Machine-learning estimates, not calculations

| Formula | Symmetry | Case | Theory | Remark | Result |
|---|---|---|---|---|---|
| diamond (carbon) | - | interstitial Mn complexed with an Al substitutional (Mn_i–Al_C) | ML-estimated HSE | shallow levels aren't counted | transition level ε(+/0) measured from the VBM 3.06 eV |
| bixbyite indium(III) oxide | Ia-3, #206 | Sn atom occupying an In lattice site complexed with a Li atom occupying an In lattice site (Sn_In–Li_In) | ML-HSE | shallow levels aren't counted | transition level ε(+/0) measured from the VBM 0.71 eV |
| alpha-quartz silica | P3_221, #154 | interstitial N complexed with a Ge atom occupying a Si lattice site (N_i–Ge_Si) | estimated HSE | shallow levels aren't counted | transition level ε(0/-) measured from the VBM 3.74 eV |
| monoclinic hafnia | - | interstitial Cu complexed with a Nb atom occupying a Hf lattice site (Cu_i–Nb_Hf) | surrogate HSE | shallow levels aren't counted | transition level ε(0/2-) measured from the VBM 5.13 eV |
| InGaZnO4 | P2/m | N on O's site next to P on O's site, an ordered alloy | estimated HSE | shallow levels aren't counted | transition level ε(2+/0) measured from the VBM 2.23 eV |
| h-boron nitride | - | interstitial Cl complexed with a Si atom occupying a N lattice site (Cl_i–Si_N) | surrogate HSE | shallow levels aren't counted | transition level ε(+/0) measured from the VBM 1.65 eV |
| α-aluminum oxide | - | interstitial vanadium complexed with a Zn atom occupying an Al lattice site | ML-estimated HSE | shallow levels aren't counted | transition level ε(0/-) measured from the VBM 6.64 eV |
| wurtzite gallium nitride | P6_3mc, #186 | Ga self-interstitial complexed with interstitial Cr (Ga_i–Cr_i) | estimated HSE | shallow levels aren't counted | transition level ε(2+/+) measured from the VBM 2.05 eV |